Neural-network predictions for possibly hypothetical materials (not first-principles results):

a-Hf0.75La0.13W0.12O2.055 / ML-r2SCAN+rVV10 (remark: a learned potential made the glass) / Young's modulus of elasticity: 115 GPa
AlAs0.0625P0.9375/Hg0.0625Zn0.9375Se on In0.0625Al0.9375P(001) / ML-HSE06 + spin-orbit coupling (remark: this method failed a lab check) / conduction band offset Ec(Hg0.0625Zn0.9375Se) − Ec(AlAs0.0625P0.9375): 0.17 eV
ErPt3/BP(110) / ML-r2SCAN / interface energy per unit area: 1.33 J m⁻²
MnPt(101)/BaB2O4(11-20) stack / ML-r2SCAN+rVV10 with HSE06 band edges (remark: this method failed a lab check) / n-type Schottky barrier height: 2.57 eV
InGa2N3 (Cc, monoclinic) / ML-HSE06 / optical dielectric constant: 5.80
Os3Mo/a-ZrO2 / ML-r2SCAN (remark: a learned potential made the glass; this method failed a lab check) / effective work function of the metal on the dielectric: 4.38 eV
SrTi5Sn2O12 (Cmcm, orthorhombic) / ML-r2SCAN / ΔEf: -2.89 eV per atom
β-Al0.25In0.25Ga1.5O3/β-Al1.5In0.25Ga0.25O3 on β-AlGaO3(001) / an ML model of a dielectric-dependent hybrid + spin-orbit coupling (remark: this method failed a lab check) / conduction band offset Ec(β-Al1.5In0.25Ga0.25O3) − Ec(β-Al0.25In0.25Ga1.5O3): 0.92 eV